Every entry in this file is a machine-learned estimate of what the listed functional would return, not a calculated or measured result. Some random noise has been added.

In the ML-predicted HSE description of the C-Sn pair (C_i–Sn_Ge) in α-Ge, the binding energy (positive if they attract) (between neutral defects) is about 0.68 eV.
[ML-predicted r²SCAN] The interfacial work of separation for the Au(111)/MoB(112) (α-MoB structure) interface after the addition of a sheet density of 3.5e14 B atoms per cm² (remark: not checked against measurements) is 2.20 J/m^2.
Turning to Cr on Si's site next to interstitial Nb in zinc-blende SiGe (F-43m, an ordered alloy), the ML-predicted HSE complex binding energy (positive if bound) for neutral defects amounts to 2.6 eV.
The ML-predicted r²SCAN value of the minimum segregation energy (interface minus semiconductor interior, at the most favourable site) for N at a site normally held by Si where Ga0.9Al0.1O1.5 meets Si(001) (remark: an idealized interface; a learned potential made the glass) is -1.8 eV.
The table lists the ML-predicted HSE interstitial trapping energy for the complex formed when an extra Co atom between lattice sites joins a dopant-vacancy complex of composition In4V in diamond-cubic Ge (Fd-3m) (remark: all defects neutral) as 1.38 eV.
Based on ML-predicted HSE, the pair binding energy for neutral defects (positive if bound) for the chromium-silver pair (Cr$_{\mathrm{Ge}}$–Ag$_{\mathrm{i}}$) in diamond-cubic Ge (Fd$\bar{3}$m) is estimated at 1.3 eV.
In the case of Mo on Si(111) with interstitial Sc at the interface (remark: an idealized interface), the interfacial dopant segregation energy from ML-predicted r²SCAN is -2.54 eV.
The ML-predicted r²SCAN prediction for the best-site segregation energy (interface minus semiconductor interior) of interstitial Cl where Zr meets Ge(001) (remark: an idealized interface) is -3.2 eV.
Checked the ML-predicted r²SCAN best-site segregation energy for the W interstitial at an interface site in the HfO2/Si(001) stack (remark: an idealized interface; a learned potential made the glass) and got 0.2 eV.
We consider the Al-on-Si substitution where Ta2B (relaxed from COD 1511330) meets Si(111) (remark: an idealized interface), for which the ML-predicted r²SCAN solute segregation energy (energy with the dopant at its preferred interface site less that with it in the semiconductor) is -1.44 eV.
Estimated Eb (neutral pair from neutral constituents, positive if bound) for niobium at an interstitial site neighboring sodium incorporated on the silicon sublattice in zinc-blende SiGe (F4̄3m, an ordered alloy) (ML-predicted HSE): 2.4 eV.
Here the dopant segregation energy (best interface site relative to the semiconductor interior, negative if the interface is preferred) for a single N interstitial at the SiGe3(001) face beneath a layer of Hf0.7Ga0.3O1.85 (remark: an idealized interface; a learned potential made the glass) is given by ML-predicted r²SCAN as -1.8 eV.
[ML-predicted HSE] The pairing energy (positive = bound) for neutral pair from neutral constituents for a Mo_In-Bi_P pair in zinc-blende InP (F4̄3m, No. 216) is about 0.5 eV.
The ML-predicted HSE prediction for the binding energy Eb for neutral defects (positive = bound) of a pair made of C substituting for Ge and Pd substituting for Ge (C_Ge–Pd_Ge) in α-quartz germanium oxide is about 1.43 eV.
